According to ML-r²SCAN, KBrO2F2 (Pca21) has a largest shear d of 22 pC/N. According to ML-r²SCAN, SrLuAl3O7 (Cmm2) has a largest shear d of 12 pC/N. At the ML-r²SCAN level, Sr16ZnCd3O20 (No. 81) shows a largest shear d of 2.5 pC/N. At the ML-r²SCAN level, Ga3Al2As3S3 (No. 25) shows a largest shear d of 7 pC/N. According to ML-r²SCAN, Mg16Sn15SiP32 (I-4) has a largest shear d of 2.8 pC/N. At the ML-r2SCAN+rVV10 and r2SCAN level, Ge8Te7Se (No. 160) shows a largest shear d of 160 pC/N. At the ML-r²SCAN level, BP (No. 216) shows a largest shear d of 0.7 pC/N. At the ML-r2SCAN and HSE06 level, BaCaCu2O4 (No. 38) shows a largest shear d of 18 pC/N. At the ML-r²SCAN level, Ra2BiVO6 (No. 36) shows a largest shear d of 14 pC/N. At the ML-r2SCAN+rVV10 and r2SCAN level, BaIn2SnSeTe3 (P1) shows a largest shear d of 55 pC/N. According to ML-r²SCAN, Cd2SrS3 (Imm2) has a largest shear d of 28 pC/N. At the ML-r2SCAN and HSE06 level, La3MnGaSe7 (No. 173) shows a largest shear d of 61 pC/N.